ML-r²SCAN gives NiIr₂TiCa (space group I-4m2, no. 119) a real dielectric function ε_1(633 nm) of 5.0.
ML-r2SCAN+rVV10 with HSE06 band edges predicts that a palladium atom occupying a selenium lattice site (Pd_Se) in Zn₂CdMgSe₄ (space group I-42m, no. 121) (in the growth that favours it most) (remark: further charges may be stable) has a formation energy (charge -1, Fermi level at VBM) of 3.75 eV.
ML-r²SCAN gives Cd₅Zn₁₀Te₆S₉ (space group Cc, no. 9) an E_ZPE of 30.0 meV atom⁻¹.
ML-r²SCAN predicts that YCo2RhCu2 (space group Cmmm) (remark: probably metallic, and in good metals electrons carry most of the heat) has a minimum phonon thermal conductivity of 0.99 W m-1 K-1.
ML-r²SCAN predicts that Tl₃BiSr₂O₈ (space group C2, no. 5) has a cohesive energy per atom with spin-orbit coupling (SOC) of 3.80 eV/atom.
ML-r²SCAN gives ordered Co₂Ge₀.₅Si₀.₅ (space group Pna2₁, no. 33) an ω_p,max of 3.02 eV.
ML-r2SCAN+rVV10 gives Ge7PdPbO2 (space group P3m1) a square root of the mean-square Fermi velocity of 5.71 ×10⁵ m/s.
ML-r2SCAN+rVV10 predicts that ThSiTe4 (space group Cmc21) has a transverse speed of sound of 1.61 km s⁻¹.
ML-r²SCAN predicts that Ag₄Ni₂La₃ (space group C2/m, no. 12) has an interband ε_2 at 3 eV of 9.7.
ML-r2SCAN+rVV10, against HSE06's band edges predicts that a lithium atom occupying a cadmium lattice site (Li_Cd) in Cd₄PS₂Cl (space group I-4, no. 82) has a depth of the defect's deepest level from the nearer band edge of 0.70 eV.
ML-r²SCAN gives In₃ScRa₂O₈ (space group R3m, no. 160) an energy separation to the next conduction band of 2.08 eV.
ML-r2SCAN+U predicts that V₂BiCsO₇ (space group P2/c, no. 13) has a phonon cutoff frequency of 998 cm-1.
ML-HSEsol gives Ba₂Ca₅SrBr₁₆ (space group Cm, no. 8) a magnetic moment per atom of 0.000 μ_B/atom.
ML-r²SCAN predicts that Sr6AlRh(BO3)6 (space group R-3) has a hydrostatic bulk modulus of 104 GPa.
ML-r²SCAN predicts that GaFeAu₂Se₄ (space group P2₁, no. 4) has a density of 6.87 g/cm³.
ML-r2SCAN+rVV10 shifted to the HSE06 gap predicts that CeCPN (space group R-3m, no. 166) has an ordinary refractive index at 589 nm of 3.72.